# Predictions of a model fitted to DFT for possibly hypothetical materials

ML-HSE06 + SOC gives the interface of In0.5625Ga0.4375P with GaAs0.9375Sb0.0625, pseudomorphic on AlAs0.6875Sb0.3125(001) (remark: this method failed a lab check) a barrier height for electrons going from In0.5625Ga0.4375P to GaAs0.9375Sb0.0625 of -0.3 eV.
ML-HSE06 + SOC predicts that the interface of In0.625Ga0.375As with GaAs, pseudomorphic on In0.625Al0.375As(001) (remark: this method failed a lab check) has a barrier height for electrons going from In0.625Ga0.375As to GaAs of 0.3 eV.
ML-HSE06 + SOC gives the interface of ZnSe with In0.875Al0.125P, pseudomorphic on InP(001) (remark: this method failed a lab check) a barrier height for electrons going from ZnSe to In0.875Al0.125P of -0.1 eV.
ML-HSE06 + SOC predicts that the interface of In0.3125Ga0.6875As0.375Sb0.625 with MgTe, pseudomorphic on InAs(110) (remark: this method failed a lab check) has a barrier height for electrons going from In0.3125Ga0.6875As0.375Sb0.625 to MgTe of 1.2 eV.
ML-HSE06 + SOC predicts that In0.625Al0.0625Ga0.3125As/Al0.8125Ga0.1875As0.5Sb0.5 on GaAs(001) (remark: this method failed a lab check) has a barrier height for electrons going from In0.625Al0.0625Ga0.3125As to Al0.8125Ga0.1875As0.5Sb0.5 of 0.6 eV.
ML-HSE06 + SOC predicts that the interface of Al0.3125Ga0.6875As0.875P0.125 with AlSb, pseudomorphic on InP(110) (remark: this method failed a lab check) has a barrier height for electrons going from Al0.3125Ga0.6875As0.875P0.125 to AlSb of 0.4 eV.
ML-HSE06 + SOC predicts that GaAs0.9375P0.0625/In0.375Al0.625P on GaP(001) (remark: this method failed a lab check) has a barrier height for electrons going from GaAs0.9375P0.0625 to In0.375Al0.625P of -0.4 eV.
ML-HSE06 + SOC predicts that the interface of Al0.375Ga0.625P0.5Sb0.5 with In0.5Al0.3125Ga0.1875As, pseudomorphic on GaAs(110) (remark: this method failed a lab check) has a barrier height for electrons going from Al0.375Ga0.625P0.5Sb0.5 to In0.5Al0.3125Ga0.1875As of -0.1 eV.
ML-HSE06 + SOC gives the interface of GaAs0.1875P0.75Sb0.0625 with MgSe, pseudomorphic on GaAs(001) (remark: this method failed a lab check) a barrier height for electrons going from GaAs0.1875P0.75Sb0.0625 to MgSe of 0.2 eV.
ML-HSE06 + SOC gives the interface of In0.4375Ga0.5625As0.1875Sb0.8125 with GaSb, pseudomorphic on Al0.1875Ga0.8125Sb(001) (remark: this method failed a lab check) a barrier height for electrons going from In0.4375Ga0.5625As0.1875Sb0.8125 to GaSb of 0.3 eV.
ML-HSE06 + SOC predicts that the interface of MgS0.125Se0.0625Te0.8125 with Cd0.125Mg0.875Te, pseudomorphic on CdTe(001) (remark: this method failed a lab check) has a barrier height for electrons going from MgS0.125Se0.0625Te0.8125 to Cd0.125Mg0.875Te of 0.1 eV.
ML-HSE06 + SOC predicts that In0.125Ga0.875As/Cd0.125Mg0.875S on MgS0.5Se0.5(001) (remark: this method failed a lab check) has a barrier height for electrons going from In0.125Ga0.875As to Cd0.125Mg0.875S of 0.7 eV.
ML-HSE06 + SOC predicts that In0.25Ga0.75As0.625Sb0.375/InAs0.4375P0.5625 on InP(001) (remark: this method failed a lab check) has a barrier height for electrons going from In0.25Ga0.75As0.625Sb0.375 to InAs0.4375P0.5625 of -0.2 eV.
ML-HSE06 + SOC gives GaN/In0.125Al0.6875Ga0.1875N on In0.1875Ga0.8125N(10−10) (remark: this method failed a lab check) a barrier height for electrons going from GaN to In0.125Al0.6875Ga0.1875N of 0.4 eV.
ML-HSE06 + SOC gives the interface of In0.375Al0.625As0.4375Sb0.5625 with InP, pseudomorphic on GaSb(001) (remark: this method failed a lab check) a barrier height for electrons going from In0.375Al0.625As0.4375Sb0.5625 to InP of -0.6 eV.
ML-HSE06 + SOC gives the interface of InAs0.375P0.625 with AlAs0.3125Sb0.6875, pseudomorphic on InP(001) (remark: this method failed a lab check) a barrier height for electrons going from InAs0.375P0.625 to AlAs0.3125Sb0.6875 of 0.8 eV.